formula  symmetry  functional  ionic permittivity
GaAl3P4  P-43m  ML-DFT (r2SCAN)  2.21
MgCdSb4  C2221  ML-DFT (r2SCAN)  5.9